Within ML-r2SCAN, Sc2Al12Cu3Ni3Rh6 [I4/mmm, No. 139] is found to have a worst-axis ρ0λ of 26.1 ×10⁻¹⁶ Ω m².

Sc3AuGe3 [Imm2, No. 44] was studied in ML-r2SCAN, where its worst-axis ρ0λ equals 38.6 ×10⁻¹⁶ Ω m².

Within ML-r²SCAN+rVV10, Yb3Tb2PuAs6 [C2/m, No. 12] is found to have a worst-axis ρ0λ of 77 ×10⁻¹⁶ Ω m².

HoRhSb [P-62m, No. 189] was studied in ML-r2SCAN, where its worst-axis ρ0λ equals 37.8 ×10⁻¹⁶ Ω m².

Ca2PdAu4Ga3 [P-4m2, No. 115] was studied in ML-r2SCAN, where its worst-axis ρ0λ equals 21.9 ×10⁻¹⁶ Ω m².

NiCaYS3 [I4/mmm, No. 139] was studied in ML-r2SCAN, where its worst-axis ρ0λ equals 424 ×10⁻¹⁶ Ω m².

Ni6In2Sn3B2 [P-62m, No. 189] was studied in ML-r2SCAN, where its worst-axis ρ0λ equals 22.6 ×10⁻¹⁶ Ω m².

Sc8TaNbGa2Ni4 [C2] was studied in ML-r2SCAN, where its worst-axis ρ0λ equals 36.5 ×10⁻¹⁶ Ω m².

Ni3V [Cmcm] was studied in ML-r2SCAN, where its worst-axis ρ0λ equals 20.5 ×10⁻¹⁶ Ω m².

IrAl6Bi2 [Amm2] was studied in ML-r²SCAN+rVV10, where its worst-axis ρ0λ equals 38.8 ×10⁻¹⁶ Ω m².

Ir6Mo5Zn [Immm, No. 71] was studied in ML-r2SCAN, where its worst-axis ρ0λ equals 17.7 ×10⁻¹⁶ Ω m².

TiRh6Ge3P [P-6m2, No. 187] was studied in ML-r2SCAN, where its worst-axis ρ0λ equals 22.4 ×10⁻¹⁶ Ω m².

LaCuInGa [C2/m, No. 12] was studied in ML-r2SCAN, where its worst-axis ρ0λ equals 27.0 ×10⁻¹⁶ Ω m².

NbV4Ag5 [P4/mmm, No. 123] was studied in ML-r2SCAN, where its worst-axis ρ0λ equals 30.5 ×10⁻¹⁶ Ω m².

Within ML-r2SCAN, HoIr2P2 [I4/mmm, No. 139] is found to have a worst-axis ρ0λ of 23.7 ×10⁻¹⁶ Ω m².

Pt3Si2 [P21/m] was studied in ML-r2SCAN, where its worst-axis ρ0λ equals 27.2 ×10⁻¹⁶ Ω m².